Surrogate-model predictions

Q: What does ML-HSE06 give for a complex of a vacancy on the In sublattice and one Be atom in place of a host Ga atom at nearest-neighbour separation in InGaZnO4 in P2/m (an ordered alloy)?
A: The charge-conserving binding energy for Be_Ga(0) + v_In(0) → Be_Ga–v_In(0) is 0.7 eV.

Task: estimate the ML-estimated HSE06 result for Sb on Si's site next to interstitial vanadium (V, which isn't a vacancy) in diamond cubic Si in Fd-3m.
Answer: association energy (neutral defects, positive = bound) 0.34 eV

Task: estimate the ML-predicted HSE06 result for a nearest-neighbor pair of a missing P atom and As substituting for In in zinc-blende InP.
Answer: binding energy of the -1 complex 1.08 eV

Q: What does surrogate HSE06 give for carbon on the nitrogen site paired with tin substituting for silicon in beta-Si3N4?
A: The binding energy (positive if they attract) (between neutral defects) is 0.16 eV.

Q: What does surrogate HSE06 give for Cu on Zr's site next to In on Zr's site in monoclinic ZrO2?
A: The binding energy in the neutral charge state is 0.99 eV.

Task: estimate the ML-estimated HSE06 result for the Be_i defect next to one La atom in place of a host C atom in diamond.
Answer: pair binding energy at total charge -1 1.14 eV

Task: estimate the surrogate HSE06 result for interstitial Sb diffusion in GaP in F-43m (zinc-blende, charge -1).
Answer: activation energy for migration 0.92 eV

Task: estimate the ML-predicted r2SCAN result for O_As with a neighbouring V_As in the +2 charge state in GaAs (zinc-blende).
Answer: migration barrier 2.36 eV